Estimates, from a fitted model

Each compound, then its ML-estimated band gap [eV]
BaGa2GeCu2S7 | 2.6
Mg0.78Zn0.22WO4 | 4.1
HoTaS0.05O3.95 | 4.8
Gd4AlAsS9 | 2.4
KCrS3 | 1.3
K0.04Rb0.96VO3 | 3.0
BiGeBS4 | 1.9
KMg3SbO6 | 4.8
Cu1.9008Cr0.0192O0.99N0.09 | 2.4
YZn0.15Cd2.85P3 | 1.1
Co0.05I2Pb0.95 | 2.5
Cs0.92Rb0.08F | 9.6
SiErSe3 | 2.0
Cs2LiBiMo3O12 | 3.1
Cu1.7Ag0.3ZnSnS4 | 1.5
Re0.74MnI0.26O4 | 2.4